# Learned estimates of DFT results for real and hypothetical materials

[ML-r2SCAN+rVV10 with HSE06 band edges] film of TiNb3O6(10-11) on hexagonal MoTe2(0001): valence band offset (film relative to the substrate) = 0.01 eV
[ML-r2SCAN+rVV10] monoclinic As3Pb2NpTe6 (C2/m, #12): E_f = -0.34 eV per atom
[ML-r2SCAN meta-GGA] tetragonal ScOF (scandium oxide fluoride) (P4/nmm, #129), (103)-oriented surface, from the bulk band edges: ionization potential (IP) = 6.83 eV
[ML-r2SCAN meta-GGA] HfOs/diamond(001) metal-semiconductor junction: interface energy per unit area = 3.70 J/m²